Compound & Symmetry & System & Method & Remark & Result \\
\hline
CaAlZrN$_3$ & #4 & - & ML-r²SCAN & - & κ$_L$ (avg., isotopically pure, 300 K, r2SCAN-BTE) 11.1 W/mK \\
Cu2GaBS4 & I-4 & V on Ga's site & ML-r2SCAN with HSE06 band edges & further charges may be stable & transition level ε(-1/0) measured from the VBM 1.99 eV \\
non-crystalline 37.9In$_2$O$_3$-48.5ZnO-13.6Ga$_2$O$_3$ (mol%) & - & - & ML-r2SCAN+rVV10 & a learned potential made the glass & density 6.26 g/cm^3 \\
ScV4ZnB4N & Pmmm & - & ML-r²SCAN & - & rigidity modulus 172 GPa \\
V$_7$MoN$_8$(100) slab & #225 & - & ML-BEEF-vdW, on RPBE's structures & - & adsorption energy ΔE_H calculated with the BEEF-vdW functional -0.23 eV \\
non-crystalline In$_{0.84}$Zr$_{0.16}$O$_{0.226}$N$_{0.903}$ & - & - & ML-r2SCAN+rVV10 & a learned potential made the glass & Young modulus 105 GPa \\
indium phosphide/In$_{0.6875}$Al$_{0.1875}$Ga$_{0.125}$As$_{0.125}$P$_{0.875}$ heterostructure, pseudomorphic on GaAs(001) & - & - & ML-HSE06 with spin–orbit coupling & this method failed a lab check & band offset CBM(second layer) − CBM(first layer) 0.27 eV \\
MnMg$_7$Sb$_2$Te$_2$ & #139 & - & ML-r²SCAN & - & predicted band gap 0.62 eV \\